crystal	space group	theory	resistivity times mean free path along best axis [×10⁻¹⁶ Ω m²]
InLaMgSr	Cmcm	ML-r²SCAN+rVV10	27.8